Machine-learned estimates follow: all values approximate what the named method would give, and none is a calculation or measurement. Some random noise has been added.

For a film of Os(0001) on B-ended NbB2(0001) (aluminium diboride structure) with a sheet density of 5.2e14 C atoms per cm² at the interface (remark: not checked against measurements), ML-predicted r2SCAN gives the relaxed work of separation (impurity left on the energetically preferred surface) as 2.4 J/m².
The relaxed work of separation (impurity left on the energetically preferred surface) obtained with ML-predicted r2SCAN+rVV10 for Cu(001) on Ta3N5(110) (pseudobrookite structure) with a sheet density of 9.8e14 S atoms per cm² trapped beneath the film (remark: this method failed its lab check) is about 0.8 J/m².
Note on a defect pair in La2O3 with As on the O sublattice next to an interstitial Co atom: binding energy (neutral pair relative to its separate neutral parts, positive if bound) with ML-predicted HSE06 is 3.6 eV.
According to ML-predicted r2SCAN, the segregation energy (minimum dopant energy over interface sites minus its energy within the semiconductor) for B on a host lattice site at the interface that Si(110) forms with Os (hcp) (remark: an idealized interface) equals -1.1 eV.
Q: What is the ML-predicted r2SCAN+rVV10 relaxed interfacial work of separation for WSi2(001) (molybdenum disilicide structure) coated with NiAl(110), with a sheet density of 1.3e15 S atoms per cm² at the boundary (remark: this method has passed no lab check, and failed one on pairs that react)? A: about 2.20 J/m².
When Ru at an interstitial site added to a dopant-vacancy complex of composition BeV in silicon (remark: all defects neutral) is treated with ML-predicted HSE06, the binding energy of the added interstitial is 4.2 eV.
Within the ML-predicted r2SCAN+rVV10 approximation, the work of separation for Al2O3(0001) (corundum structure) covered first with an amount of H equivalent to 1/4 ML and then with Cu(111) (remark: this method failed a lab check: a work of adhesion's change between two substrates) takes the value about 0.9 J/m2.
Property: defect-defect binding energy; system: the Fe_i defect in the first coordination shell of an extra Cr atom between lattice sites in AlN (P63mc) (remark: all defects neutral); ML-predicted HSE06 value: 0.82 eV.
The ML-predicted r2SCAN data give the impurity-modified work of separation for the Pt(001)/KCl(110) (rock salt structure) interface with S at a dose of 2.9e14 cm^-2 (remark: not checked against measurements) as 0.29 J/m².
What does ML-predicted r2SCAN give for the segregation energy (negative when the best interface site is more stable than a site inside the semiconductor) of Ti at an interstitial site at the interface that SiGe(110) forms with Pb (remark: an idealized interface)? -1.3 eV.
